Estimates, from a fitted model

For each compound: ML-estimated refractive index; ML-estimated volume per atom [Å³]; ML-estimated Debye temperature [K]; ML-estimated enthalpy of formation [eV atom⁻¹]; ML-estimated thermal conductivity [W/(m K)]
In4BaSe7 = 2.65 28.7 185 -0.95 0.56
ZnP2H4O2Cl4 = 1.69 17.79 207 -0.97 1.1
GaKGeO4 = 1.62 15.55 348 -2.18 3.1
P2H8TeCl6 = 1.78 18.10 170 -0.42 1.3
WMo2Na2O10 = 2.00 13.37 304 -2.10 2.2
ZnLiF3 = 1.47 10.26 464 -2.86 3.6
SmSc0.25In0.75O3 = 2.05 13.64 429 -3.09 2.8
Ge2Ba3O7 = 1.77 17.50 314 -2.74 2.1
PbMo3Fe6V2O24 = 2.30 12.75 382 -1.88 2.3
KOCPd = 2.10 20.1 225 -0.78 3.0
Ca0.7Sr0.3O = 1.85 14.76 550 -3.23 8
Ni2GdSi2Cl15 = 1.76 24.9 203 -1.51 1.1
DyAgS2 = 2.59 22.5 224 -1.52 1.0
GaAl6RbSe11 = 2.30 26.2 230 -1.14 0.9
SnBaH2OF4 = 1.63 14.29 241 -2.46 0.9
K6TiBeF12 = 1.39 16.01 320 -3.31 1.4
Ga0.08Al0.92N = 2.12 10.54 906 -1.57 32
FeCa2C4Cl2O4 (space group #43) = 1.67 17.26 322 -1.56 2.2
Sr0.71Ca0.29FeO2 (space group #123) = 2.19 13.61 411 -2.33 3.2
FeLi3F6 = 1.49 10.23 500 -2.95 3.3
Mg3WO6 = 1.98 10.55 549 -2.79 4.7
FeH4F2S2 = 1.74 12.35 309 -1.02 2.1
Zn2Ca4K4S7O29 = 1.57 13.69 385 -2.22 1.4
Cu2O4Si = 2.02 10.56 479 -1.79 5.4
N2H8PbCl6 = 1.78 15.38 201 -0.71 0.75
H8PdBr6N2 = 1.97 16.56 177 -0.49 1.4
Sc3As5Se12 = 3.85 24.4 210 -0.78 1.5
CdCs2F4 (space group #62) = 1.50 21.2 199 -2.77 1.0
Na3PO3 = 1.55 13.28 446 -2.26 2.6
FeTl2NaCl6 = 1.96 25.9 169 -1.33 0.8
Ca0.405Sr0.336Ba0.259F1.96Cl0.04 = 1.46 15.75 361 -4.18 1.9
Rb3PO4 = 1.55 18.55 248 -2.48 1.1